Surrogate-model predictions

{"compound": "α-aluminum(III) oxide", "space_group": "R-3c, rhombohedral", "system": "Zn–O defect pair (Zn_Al–Oᵢ)", "method": "ML-predicted DFT-HSE06", "remark": "shallow levels aren't counted", "transition level above valence band (+2/+1) [eV]": 0.16}
{"compound": "monoclinic hafnium(IV) oxide", "system": "Cr–Cr defect pair (Crᵢ–Crᵢ)", "method": "estimated DFT-HSE06", "remark": "shallow levels aren't counted", "transition level above valence band (+3/+2) [eV]": 2.51}
{"compound": "h-boron nitride", "system": "As–Ga defect pair (As_N–Ga_B)", "method": "ML-DFT-HSE06", "remark": "shallow levels aren't counted", "transition level above valence band (+1/0) [eV]": 1.49}
{"compound": "4H-carborundum", "system": "Ga–Be defect pair (Ga_Si–Beᵢ)", "method": "estimated DFT-HSE06", "remark": "shallow levels aren't counted", "transition level above valence band (+1/-1) [eV]": 2.68}